KGa₂TiSbO₈ (Cmc2₁) was studied in ML-r2SCAN, where its E_form equals -2.25 eV per atom.